# Values estimated by a neural network for materials that may not exist (not simulated directly)

When the PtSn/Si(100) metal-semiconductor junction, with segregated Ge is calculated with ML-r2SCAN, the interface energy is 0.55 J/m².

We ran ML-r2SCAN on the Ag3In/AlGaN2(0001) metal-semiconductor junction and found that its interface energy is 1.30 J/m².

When the Ti2N/Ge(111) metal-semiconductor junction is calculated with ML-r2SCAN, the interface energy is 1.03 J/m².

When the Pd5In3/AlGaN2(10-10) metal-semiconductor junction is calculated with ML-r2SCAN, the interface energy is 1.91 J/m².

When Co2Si on diamond(111) is calculated with ML-r2SCAN, the interface energy is 3.57 J/m².

When Hf5Ge3 on CdSe(0001) is calculated with ML-r2SCAN, the interface energy is -0.28 J/m².

When Mo2C on β-Ga2O3(001) is calculated with ML-r2SCAN, the interface energy is 2.19 J/m².

When the ScNi2Ga/ZnO(0001) metal-semiconductor junction is calculated with ML-r2SCAN, the interface energy is -3.10 J/m².

When ZrNi3 on CdSe(10-10) is calculated with ML-r2SCAN, the interface energy is 0.59 J/m².

We ran ML-r2SCAN on the V3Sn/InGaAs2(110) metal-semiconductor junction and found that its interface energy is 0.66 J/m².

We ran ML-r2SCAN on the ScRh3/InP(110) metal-semiconductor junction and found that its interface energy is -0.54 J/m².

When the V3Pd/4H-SiC(0001) metal-semiconductor junction is calculated with ML-r2SCAN, the interface energy is 1.42 J/m².